Machine-learning estimates for possibly hypothetical materials.

[ML-r2SCAN with HSE06 band edges] WO3 (P-1, No. 2), substitutional F impurity at the O site, in the growth regime where the defect forms most readily (remark: further charges may be stable): formation energy for E_F in the middle of the band gap = -1.4 eV
[ML-r2SCAN with HSE06 band edges] GeSiS4 (I-4, No. 82), substitutional Cl impurity at the S site, in the growth regime where the defect forms most readily (remark: further charges may be stable): formation energy for E_F in the middle of the band gap = 1.1 eV
[ML-r2SCAN with HSE06 band edges] Sm2Ti2O5Se2 (I4/mmm), interstitial Al, in the growth that favours it most (remark: further charges may be stable): formation energy for E_F in the middle of the band gap = 1.0 eV
[ML-r2SCAN with HSE06 band edges] ZnN4 (P41212, No. 92), substitutional Sb impurity at the N site, in the growth regime where the defect forms most readily (remark: further charges may be stable): formation energy for E_F in the middle of the band gap = 3.1 eV
[ML-r2SCAN with HSE06 band edges] Ag2HgSiS4 (Pmn21, No. 31), substitutional P impurity at the S site, in the growth regime where the defect forms most readily (remark: further charges may be stable): formation energy for E_F in the middle of the band gap = 1.1 eV
[ML-r2SCAN with HSE06 band edges] Lu6Ge4O17 (P2/c, No. 13), substitutional Zr impurity at the Lu site, in the growth regime where the defect forms most readily (remark: further charges may be stable): formation energy for E_F in the middle of the band gap = -0.3 eV
[ML-r2SCAN+rVV10 with HSE06 band edges] CdZn4Be3Se8 (Cmm2, No. 35), Zn vacancy, in the growth regime where the defect forms most readily (remark: further charges may be stable): formation energy for E_F in the middle of the band gap = 0.4 eV
[ML-r2SCAN+rVV10 with HSE06 band edges] BeZn4S5 (I-4, No. 82), Zn vacancy, in the growth regime where the defect forms most readily (remark: further charges may be stable): formation energy for E_F in the middle of the band gap = 0.8 eV
[ML-r2SCAN with HSE06 band edges] Nb2O5 (C2/c, No. 15), Nb self-interstitial, in the growth regime where the defect forms most readily (remark: further charges may be stable): formation energy for E_F in the middle of the band gap = -2.7 eV
[ML-r2SCAN with HSE06 band edges] Ba2Si3O8 (P21), interstitial H, in the growth that favours it most (remark: further charges may be stable): formation energy for E_F in the middle of the band gap = 1.1 eV
[an ML model of the study of a defect (r2SCAN, against HSE06's band edges)] BaBi2SnS6 (C2/c, No. 15), substitutional Zn impurity at the Sn site (remark: further charges may be stable): E_form (mid-gap Fermi level, growth conditions favoring the defect) = 1.2 eV
[ML-r2SCAN+rVV10 with HSE06 band edges] Ga2TeSe (P-6m2), Te vacancy, in the growth that favours it most (remark: further charges may be stable): formation energy for E_F in the middle of the band gap = 1.5 eV
[ML-r2SCAN with HSE06 band edges] AgAlGe2O6 (C2/c, No. 15), Al on the Ge site, in the growth regime where the defect forms most readily (remark: further charges may be stable): formation energy for E_F in the middle of the band gap = 0.5 eV
[ML-r2SCAN with HSE06 band edges] ZnSb (Pbca, No. 61), H interstitial defect, in the growth regime where the defect forms most readily (remark: further charges may be stable): formation energy for E_F in the middle of the band gap = 1.7 eV
[an ML model of the study of a defect (r2SCAN, against HSE06's band edges)] TiSn7O16 (Immm, No. 71), substitutional Rh impurity at the Sn site (remark: further charges may be stable): E_form (mid-gap Fermi level, growth conditions favoring the defect) = 0.7 eV
[ML-r2SCAN with HSE06 band edges] BiPO4 (P21/m), Pb on Bi's site, in the growth that favours it most (remark: further charges may be stable): formation energy for E_F in the middle of the band gap = 0.0 eV
[ML-r2SCAN with HSE06 band edges] Ti2GeO6 (I41/amd, No. 141), Ge self-interstitial, in the growth regime where the defect forms most readily (remark: further charges may be stable): formation energy for E_F in the middle of the band gap = -1.5 eV
[ML-r2SCAN+rVV10 with HSE06 band edges] BaB2Se4 (Cc, No. 9), substitutional K impurity at the Ba site, in the growth regime where the defect forms most readily (remark: further charges may be stable): formation energy for E_F in the middle of the band gap = -0.3 eV
[ML-r2SCAN+rVV10 with HSE06 band edges] Ca5Ga2Sb6 (Pbam, No. 55), H interstitial defect, in the growth regime where the defect forms most readily (remark: further charges may be stable): formation energy for E_F in the middle of the band gap = 1.3 eV
[ML-r2SCAN with HSE06 band edges] RuSb2 (Pnnm, No. 58), substitutional Te impurity at the Sb site, in the growth regime where the defect forms most readily (remark: further charges may be stable): formation energy for E_F in the middle of the band gap = 0.1 eV
[ML-r2SCAN with HSE06 band edges] Na2AgPaS4 (P2/m), Na on S's site, in the growth that favours it most (remark: further charges may be stable): formation energy for E_F in the middle of the band gap = 2.2 eV
[ML-r2SCAN with HSE06 band edges] Cd4BeSe5 (I-4), N on Se's site, in the growth that favours it most (remark: further charges may be stable): formation energy for E_F in the middle of the band gap = 2.9 eV
[ML-r2SCAN with HSE06 band edges] orthorhombic Bi2SiO5 (Cmc21, No. 36), substitutional P impurity at the Si site, in the growth regime where the defect forms most readily (remark: further charges may be stable): formation energy for E_F in the middle of the band gap = -0.2 eV
[ML-r2SCAN with HSE06 band edges] Y6Mg6Te2Se13 (Pm), Li on Mg's site, in the growth that favours it most (remark: further charges may be stable): formation energy for E_F in the middle of the band gap = -0.2 eV
[ML-r2SCAN with HSE06 band edges] CaY2HfO6 (R3, No. 146), Hf vacancy, in the growth regime where the defect forms most readily (remark: further charges may be stable): formation energy for E_F in the middle of the band gap = 3.0 eV
[an ML model of the study of a defect (r2SCAN, against HSE06's band edges)] Zr2ON2 (C2/m, No. 12), substitutional Mn impurity at the Zr site (remark: further charges may be stable): E_form (mid-gap Fermi level, growth conditions favoring the defect) = 2.0 eV
[ML-r2SCAN+rVV10 with HSE06 band edges] Rb2Se2 (P-62m), Sb on Se's site, in the growth that favours it most (remark: further charges may be stable): formation energy for E_F in the middle of the band gap = 2.7 eV
[ML-r2SCAN with HSE06 band edges] Tm6UO12 (R-3, No. 148), substitutional S impurity at the O site, in the growth regime where the defect forms most readily (remark: further charges may be stable): formation energy for E_F in the middle of the band gap = 2.2 eV
[ML-r2SCAN with HSE06 band edges] Sr3Ga2P4 (C2/c), S on P's site, in the growth that favours it most (remark: further charges may be stable): formation energy for E_F in the middle of the band gap = 1.3 eV
[ML-r2SCAN with HSE06 band edges] MgSe2 (Pa-3, No. 205), substitutional Sn impurity at the Se site, in the growth regime where the defect forms most readily (remark: further charges may be stable): formation energy for E_F in the middle of the band gap = 3.3 eV
[an ML model of the study of a defect (r2SCAN, against HSE06's band edges)] SiO2 (Ibam), Bi on Si's site (remark: further charges may be stable): E_form (mid-gap Fermi level, growth conditions favoring the defect) = 3.1 eV
[ML-r2SCAN with HSE06 band edges] Ga2SiSe (I-42d), Sn on Si's site, in the growth that favours it most (remark: further charges may be stable): formation energy for E_F in the middle of the band gap = 0.4 eV